Estimates, from a fitted model

# ML-estimated volume per atom [Å³/atom]; ML-estimated energy of formation [eV per atom]
Pb$_2$VO(TeO$_4$)$_2$ | 14.92, -1.52
Tb$_{1.68}$Ca$_{3.32}$Ge$_4$ | 24.9, -0.79
Cs2C2S4 | 29.3, -0.62
P$_2$S$_8$SrTi | 23.2, -0.99
H16SnC4S4N8Cl2 | 12.14, -0.18
Sr$_2$YB$_3$O$_8$ | 12.39, -3.25
MgCoP$_4$ | 15.55, -0.48
Li$_3$TiCr$_3$Te$_2$S$_6$ | 18.54, -1.09
Rb4Ge3Se14 | 31.1, -0.66
Y$_{0.8}$Hf$_{0.2}$Co$_4$N (P6/mmm) | 12.32, -0.42
EuCo$_{10}$P$_6$ | 12.18, -0.67
Ca5Re3ClO15 | 15.11, -2.52
CuMg$_5$Se$_4$Cl$_4$O$_{12}$ | 15.11, -1.79
Ni$_{2.88}$Pt$_{0.12}$As | 11.90, -0.32
RbRe$_6$S$_8$Br$_3$ | 24.0, -0.70
Pr2V1.9Cr0.1AuO | 18.92, -1.14
TeCCl$_{1.8}$F$_{1.2}$ | 23.9, -0.61
Zn2GeSe4 (I-4) | 23.7, -0.64
TbBe$_{13}$ (Fm$\bar{3}$c) | 9.65, -0.18
Rb$_2$TbAlC$_4$O$_{12}$ (C2/c) | 13.45, -2.32
C6ClH8KO6 | 10.58, -0.68
Ca$_2$MnHfO$_6$ | 11.49, -3.14
Na8Bi3AlO4 | 21.0, -1.29
Li$_6$CoSe$_4$ | 18.59, -1.20
ErGa2ClO4 | 13.94, -2.70
Pr4Si4Ag5O16F | 13.55, -2.67
K3TbAs2O8 | 16.00, -2.34
Al$_2$Si | 18.08, 0.00
Li3V3Fe2O12 (P21/c) | 11.36, -2.28
RbGaCuF$_6$ | 14.03, -2.65
Cu5H2Ir4O14 | 10.04, -0.85
Y$_{11}$Ga$_2$Sn$_{10}$ | 26.3, -0.83